# Values estimated by a neural network for materials that may not exist (not simulated directly)

Calculations on Fe2Mo3O8 (P63mc) with ML-r2SCAN+U yield a static dielectric constant of 15.3. Calculations on BaZr2Zn2NiO8 (I-4, tetragonal) with ML-r²SCAN yield a static dielectric constant of 27.6. With ML-r2SCAN and PBEsol+U, we obtain for the mercury beryllium telluride Hg3Be4Te7 (C2, monoclinic) a static dielectric constant of 13.9. Calculations on K4La3Sc2SnSbS13 (R-3m, rhombohedral) with ML-r2SCAN and r2SCAN+rVV10 yield a static dielectric constant of 22.6. Calculations on the gadolinium cerium oxide GdCeO3 (Pnma, orthorhombic) with ML-r2SCAN+U and HSE06 yield a static dielectric constant of 29.5. Calculations on the magnesium zinc sulfide MgZn2S3 (Imm2, orthorhombic) with ML-r2SCAN and r2SCAN+rVV10 yield a static dielectric constant of 7.7. With ML-r2SCAN and r2SCAN+rVV10, we obtain for Ba6Te2Se3S (C2/m, monoclinic) a static dielectric constant of 12.3. With ML-r²SCAN, we obtain for Mg7BeSi16O40 (P2, monoclinic) a static dielectric constant of 4.74. With ML-r2SCAN+D4, we obtain for Pd4As4O11S (P-1, triclinic) a static dielectric constant of 7.4. Calculations on B10H33C21N3 (P42/ncm, tetragonal) with ML-r2SCAN and r2SCAN+rVV10 yield a static dielectric constant of 3.62. With ML-r2SCAN+U+rVV10 and HSE06, we obtain for Cu8Fe2O7 (Fm-3m) a static dielectric constant of 9.5. Calculations on the cesium neptunium cadmium bromide Cs6NpCd3Br13 (Cc, monoclinic) with ML-r2SCAN and r2SCAN+rVV10 yield a static dielectric constant of 7.3. Calculations on CdGaSbSe (R3m, rhombohedral) with ML-r2SCAN and r2SCAN+rVV10 yield a static dielectric constant of 12.9. With ML-r²SCAN, we obtain for the potassium magnesium fluoride KMg2F5 (Cmcm, orthorhombic) a static dielectric constant of 6.10. With ML-r²SCAN, we obtain for Ca2GaSbO6 (P21/c) a static dielectric constant of 15.7. Calculations on Al2Mo3N6 (P63/mcm) with ML-r2SCANh yield a static dielectric constant of 18.0. With ML-r2SCAN and r2SCAN+rVV10, we obtain for Fr2PS5 (Pmn21, orthorhombic) a static dielectric constant of 6.25. Calculations on BaLi3SiHgSb3S10 (R-3m, rhombohedral) with ML-r²SCAN yield a static dielectric constant of 34.9. Calculations on PtVO4 (I41md) with ML-r2SCAN+U, with HSE06's ε∞ yield a static dielectric constant of 29.8. Calculations on ordered Cs0.75K0.25F (Cmmm, orthorhombic) with ML-r²SCAN yield a static dielectric constant of 8.6. Calculations on BiLuTeO6 (P-31c, trigonal) with ML-r²SCAN yield a static dielectric constant of 28.3. With ML-r²SCAN, we obtain for the gallium calcium silver sulfide GaCaAgS3 (C2/m, monoclinic) a static dielectric constant of 14.2. Calculations on Rb3CeNb2O8 (P-3m1) with ML-r2SCAN+U and HSE06 yield a static dielectric constant of 12.2. Calculations on the lanthanum titanium technetium oxide La8Ti5Tc3O28 (R-3m, rhombohedral) with ML-r2SCAN+U and HSE06 yield a static dielectric constant of 46.4.